Surrogate-model predictions

ML-predicted r2SCAN+rVV10 gives fcc Cu(110) deposited on tetragonal Sr4P2O(001) (remark: this method failed a lab check: work of separation) a work of separation of 1.54 J/m².